Output of a DFT surrogate for possibly hypothetical materials (not simulated directly).

ML-DFT-r2SCAN predicts that Mg3HgSe4 (Pmn21) (temperature: 300) has an isotopically pure average lattice thermal conductivity at 300 K (r2SCAN, BTE) of 2.54 W/(m·K). ML-DFT-r2SCAN predicts that a (10-11)-oriented surface of TlLuF6 (No. 148) (from the bulk band edges) has an ionisation energy of 10.25 eV.